Rough figures, taken from calculations and perturbed at random

TiO2 (P42/mnm), Br migration by the interstitial mechanism, rutile, charge +1
functional: approximate HSE06
long-range migration barrier (in all three dimensions): 1.13 eV

Y2O3 (Ia-3), Sb migration by the interstitial mechanism, bixbyite, charge -1
functional: approximate r2SCAN
long-range migration barrier (in all three dimensions): 1.34 eV

HfZrO4, Sb(i) in the +5 charge state, ordered ferroelectric
functional: approximate r2SCAN
remark: The r2SCAN search in the smaller supercell gave a path whose top lies 0.3 eV above this path's highest saddle in that same cell; In r2SCAN the search met a form with two or more host atoms on other elements' sites, 2.4 eV under the path's top
migration barrier (within the (0 1 0) plane): 2.8 eV

ZnO (P63mc), +5 state of mobile interstitial Ta, wurtzite
functional: approximate r2SCAN
remark: In r2SCAN a form with the displaced host atom further from the guest, or the host further rearranged, lies up to 0.8 eV below the lowest compact form
migration barrier (within the (0 0 1) plane): 1.23 eV

zinc-blende InP, Al on interstitial sites [+3]
functional: approximate HSE06
long-range migration barrier (in all three dimensions): 1.37 eV

LiTaO3 (R3c), migration of interstitial Fe, rhombohedral, charge +3, unpaired electrons: 5
functional: approximate r2SCAN
remark: If the spin changes on the way, to 3 unpaired electrons, the barrier in r2SCAN could be as low as 2.51 eV
kinetic barrier to long-range diffusion (in all three dimensions): 2.96 eV

SiGe (F-43m), W migration by the interstitial mechanism, ordered zinc-blende, charge 0
functional: approximate r2SCAN
remark: At the highest saddle the closed shell isn't the lowest electronic state; If the spin changes on the way, to 2 unpaired electrons, the barrier in r2SCAN could be as low as 2.16 eV; If the spin changes on the way, to 2 unpaired electrons, the barrier in HSE06 could be as low as 2.18 eV; If the spin changes on the way, to 4 unpaired electrons, the barrier in r2SCAN in the smaller cell could be as low as 2.20 eV
migration energy (in all three dimensions): 2.68 eV

monoclinic ZrO2, +4 state of Ti interstitial
functional: approximate r2SCAN
migration barrier (along [1 0 1]): 2.08 eV

3C-SiC, O_Si with a neighbouring V_Si in charge state 0, unpaired electrons: 2
functional: approximate r2SCAN
remark: The search reached its limit of time before it had tried every likely hop, so a lower path is likelier than usual; In r2SCAN the search met a form with two or more host atoms on other elements' sites, 4.7 eV under the path's top; The r2SCAN search in 128 sites also met a path whose top is at only about 6.1 eV; If the spin changes on the way, to 0 unpaired electrons, the barrier in r2SCAN could be as low as 4.90 eV, or lower if opposite spins part; If the spin changes on the way, to 0 unpaired electrons, the barrier in HSE06 could be as low as 5.23 eV, or lower if opposite spins part; In r2SCAN, in the smaller cell, this record's own spin lies at only 5.03 eV at the highest saddle of the path with 0 unpaired electrons
migration barrier (in all three dimensions): 7.44 eV

α-quartz SiO2, diffusing Zn interstitials [+2]
functional: approximate HSE06
migration energy (along [0 0 1]): 0.07 eV

Al2O3, interstitially diffusing Mn carrying total charge +3, corundum, unpaired electrons: 2
functional: approximate HSE06
remark: If the spin changes on the way, to 4 unpaired electrons, the barrier in r2SCAN could be as low as 2.45 eV; In HSE06 the form with 4 unpaired electrons is 0.11 eV lower, and its own barrier is 2.27 eV
energy barrier for diffusion (excluding formation) (in all three dimensions): 4.01 eV

ZnS (F-43m), interstitial Hf in charge state +2, zinc-blende
functional: approximate r2SCAN
energy barrier for diffusion (excluding formation) (in all three dimensions): 0.41 eV

GaAs (F-43m), Hf_int [+1], zinc-blende, unpaired electrons: 3
functional: approximate r2SCAN
remark: The search reached its limit of time before it had tried every likely hop, so a lower path is likelier than usual; If the spin changes on the way, to 1 unpaired electrons, the barrier in r2SCAN could be as low as 0.88 eV
energy barrier for diffusion (excluding formation) (in all three dimensions): 1.89 eV

Si3N4, interstitial Li atoms carrying total charge +1, β-phase
functional: approximate r2SCAN
hopping barrier for long-range diffusion (along [0 0 1]): 0.18 eV

Sc2O3 (Ia-3), +4 state of C interstitial, bixbyite
functional: approximate r2SCAN
hopping barrier for long-range diffusion (in all three dimensions): 1.63 eV

Ir (Fm-3m), interstitially diffusing He, fcc
functional: approximate r2SCAN
diffusion barrier (in all three dimensions): 0.54 eV